# A fitted model's guesses for known or invented materials (not simulated directly)

Calculations on Ba3Sr2Si2N6 (C2/c) with ML-HSE06 hybrid DFT yield an estimated band gap of 2.30 eV. Calculations on the (P_Cu + Cu_P) defect complex in CuH4P2O6 (P21/c) (charge: 0) with ML-r2SCAN meta-GGA yield an E_f (close antisite pair) of 4.47 eV. Calculations on the (30-1) surface of ScIn7O12 (C2/c) with ML-DFT (PBEsol) yield an ionization potential of 6.24 eV. With ML-r2SCAN+rVV10, we obtain for 1L arsenene in contact with Pt (110) an unrelaxed interfacial cleavage energy of 2.74 J/m^2. With ML-r2SCAN meta-GGA, we obtain for amorphous (ZnO)0.63(SnO2)0.21(TiO2)0.16 (remark: a learned potential made the glass) an ε(0) of 16.2. With ML-r2SCAN+U, we obtain for Fe3CuSn2F20 (R3) a G of 32.7 GPa. With ML-r2SCAN meta-GGA, we obtain for AuTc deposited on a-HfO2 (remark: a learned potential made the glass) a work of separation with slabs frozen at the interface geometry of 0.78 J/m^2. With ML-r2SCAN meta-GGA, we obtain for crystalline WZr on amorphous Al2O3 (remark: a learned potential made the glass; this method failed a lab check) an EWF of 3.77 eV.